We used a machine-learned model to estimate what the named method would give for every value below; these are not calculations or measurements. Some random noise has been added.

Checked the surrogate r2SCAN segregation energy per dopant atom for Zn at a site normally held by Si at the interface that SiGe(001) forms with MoB (remark: an idealized interface) and got -1.0 eV.
The surrogate r2SCAN functional places the segregation energy (dopant energy at the best interface site minus that inside the semiconductor) for As substituting for Si at the plane of contact between RuO2 and Si(001) (remark: an idealized interface) at about -0.9 eV.
For a single Ni interstitial and P substituting for Se in adjacent positions in the ZnSe lattice, the surrogate HSE06 binding energy (energy released when two neutral defects form a neutral pair) is 2.4 eV.
Result for a layer of RuAl(110) on a substrate of W2C(111) (ζ-Fe2N structure) with H at a dose of 1.0e15 cm^-2 sandwiched between them (remark: this method has passed no lab check, and failed one on pairs that react), surrogate r2SCAN+rVV10 level, relaxed film-substrate work of separation: about 2.42 J/m².
Estimated impurity-modified work of separation for anti-CdI2-type Nb2C(01-11) coated with CuAu(101), with O at 1/4 monolayer coverage at the boundary (remark: not checked against measurements) (surrogate r2SCAN): about 1.2 J/m².
In this work, the relaxed work of adhesion for Ta(110) bonded to Sr-ended orthorhombic perovskite-type SrHfO3(101) with Si impurities at 6.0e14 cm⁻² in between (remark: not checked against measurements) at the surrogate r2SCAN level is about 1.2 J/m².
For interstitial Na bound to a complex of one vacancy and two Bi on adjoining lattice sites in Si (remark: all defects neutral), the surrogate HSE06 interstitial trapping energy is 1.9 eV.
Surrogate HSE06 puts the defect-pair binding energy for the nearest-neighbour configuration of the Ti-on-Si substitution and Li on the Si sublattice in 4H-SiC (remark: all defects neutral) at about 0.62 eV.
The entry for litharge-type SnO with Cr occupying one Sn site sitting right next to Si at a site normally held by Sn records the surrogate HSE06 binding energy (separated minus paired, all defects neutral) as 0.17 eV.
